Surrogate-model predictions

formula; space group; system; functional; migration barrier [eV]
SiC; F-43m; Sr–vacancy pair moving on the Si sublattice, 3C, q=+2; ML-r²SCAN; 4.96
MgO; Fm-3m; migration of the N interstitial, rock-salt, q=+3; ML-estimated HSE06; 1.43
Ge; Fd-3m; Hf migration by the interstitial mechanism, diamond-cubic, charge 0; ML-HSE06; 1.79
BeO; P63mc; migration of the In interstitial, wurtzite, q=+1; ML-predicted r²SCAN; 1.01
ZnTe; F-43m; O–vacancy pair moving on the Te sublattice, zinc-blende, q=+2; ML-r²SCAN; 1.56
ordered In0.5Ga0.5As; P-4m2; migration of the Cr interstitial, ordered zinc-blende, q=0; ML-estimated HSE06; 0.45
TiO2; I41/amd; I–vacancy pair moving on the O sublattice, anatase, q=+3; ML-HSE06; 2.28
TiC; Fm-3m; Te–vacancy pair moving on the C sublattice, rock-salt; surrogate r²SCAN; 5.49
TiSi2; Fddd; Cl–vacancy pair moving on the Si sublattice, C54; ML-estimated r²SCAN; 1.07
ZnSe; F-43m; migration of the In interstitial, zinc-blende, q=+3; estimated r²SCAN; 1.25
ordered Si0.5Ge0.5; F-43m; migration of the Se interstitial, ordered zinc-blende, q=+2; ML-estimated HSE06; 1.66
ZnS; F-43m; migration of the Ti interstitial, zinc-blende, q=+1; ML-r²SCAN; 1.39
CaF2; Fm-3m; migration of the Sb interstitial, fluorite-type, q=+1; estimated r²SCAN; 1.17
HfO2; P21/c; W migration by the interstitial mechanism, monoclinic, charge +6; surrogate HSE06; 2.39
GeO2; P42/mnm; migration of the Mn interstitial, rutile, q=+1; ML-predicted HSE06; 0.56
Au; Fm-3m; Nb–vacancy pair moving on the Au sublattice, fcc; surrogate r²SCAN; 1
SiO2; P3221; F migration by the vacancy mechanism, α-quartz, on O's site, paired with a vacancy of O, charge +3; surrogate r²SCAN; 3.31
ordered Hf0.5Zr0.5O2; Pc; migration of the Al interstitial, ordered ferroelectric, q=-1; ML-r²SCAN; 1.49
BAs; F-43m; migration of the Zr interstitial, zinc-blende, q=+1; ML-estimated r²SCAN; 2.99
TiN; Fm-3m; Si–vacancy pair moving on the N sublattice, rock-salt; ML-predicted r²SCAN; 4.03
In2O3; Ia-3; migration of the C interstitial, bixbyite, q=+4; ML-predicted HSE06; 1.76
TaN; P-6m2; Ru–vacancy pair moving on the N sublattice, WC-type; ML-estimated r²SCAN; 4.98
SrTiO3; I4/mcm; P migration by the interstitial mechanism, tetragonal, charge -1; estimated r²SCAN; 1.22
YOF; R-3m; Fe–vacancy pair moving on the Y sublattice, rhombohedral, q=-3; ML-predicted r²SCAN; 2.89